Estimates for ideal, clean interfaces

compound & method & W$_{sep}$ [J m⁻²] \\
\hline
rhombohedral Ni$_3$Se$_2$ (11-20) on tetragonal Mo$_5$Si$_3$ (110) & estimated r²SCAN+rVV10 & 4.17 \\